Machine-learning estimates, not calculations

ML-predicted r2SCAN+rVV10 run on Ca(111)/HfGeO₄(112) interface (remark: this method failed a lab check: a work of adhesion's change between two substrates) finished: work of separation W_sep = 2.65 J/m^2
ML-predicted r2SCAN+rVV10 run on Li₂PdO₂(001) covered by CaCrO₄(101) finished: work of separation W_sep = 0.94 J/m^2
ML-predicted r2SCAN+rVV10 run on MgAs₄(101) covered by Ru₅Si₃(010) (remark: this method failed a lab check: work of separation) finished: work of separation W_sep = 1.79 J/m^2
ML-predicted r2SCAN+rVV10 run on R-3m SnSb2Te4(0001) on Fm-3m NaCl(110) finished: work of separation W_sep = 0.25 J/m^2